monoclinic Ag$_{4}$MgCa [C2/m]
functional: ML-r2SCAN
plasma frequency ω$_{p}$: 6.05 eV